ML estimates (not simulated directly)

Bi7Ca2 (P-31m) was studied in ML-r²SCAN, where its ρ_0λ product equals 21.8 ×10⁻¹⁶ Ω m².
Pd₂Hf₂Ir (C2/m) was studied in ML-r²SCAN, where its mean sound velocity v_m equals 2.16 km/s.